Estimates, from a fitted model

# ML-estimated bandgap [electronvolts]; ML-estimated compression modulus [GPa]; ML-estimated volume per atom [Å³]; ML-estimated Debye temperature [K]; ML-estimated formation enthalpy [eV/atom]
Gd4Ba2Sb2Se11 1.2 51 27.6 208 -1.62
LiAsTe 0.9 26.1 24.0 202 -0.53
MgLa2GeO6 5.0 157 11.80 489 -3.22
CoZr3Cl14 3.2 14.4 26.3 184 -1.87
Hg3AsSe4Cl 2.2 29.4 26.4 144 -0.32
Mg3Bi1.99S0.01 0.17 38.6 27.8 172 -0.32
Sr6Mn3Zn6S17 2.7 56 22.2 285 -1.54
CuLi3Sc2Se12 1.2 42.2 22.3 239 -0.97